Surrogate-model predictions (not simulated directly):

Calculations on the (110) surface of Cu4CrS4 (I-42m) with ML-BEEF-vdW, on RPBE's structures yield a BEEF-vdW hydrogen adsorption energy E_ads of 0.2 eV.
Calculations on the (100) monoclinic PdPt₂Au surface (P2/m) with ML-RPBE yield a RPBE E_ad(CH₃) of 0.9 eV.
With ML-RPBE, we obtain for the (0001) hexagonal LiNb₃Mo₂N₆ surface (P6̄m2) a RPBE E_ad(CO) of -0.8 eV.
With ML-RPBE, we obtain for the (110) cubic TaRhSb surface (F4̄3m) an O adsorption energy (RPBE) of -1.5 eV.